Estimated by a model fitted to DFT

compound & theory & remark & work of separation [J/m^2] \\
\hline
R-3m MoB2(01-12) deposited on C2/m Pt3Si(11-1) & ML-r2SCAN+rVV10 & - & 3.6 \\
Pm-3m ScPt(110) deposited on Pnma LaRhO3(001) & ML-r2SCAN+rVV10 & this method failed a lab check: work of separation & 3.4 \\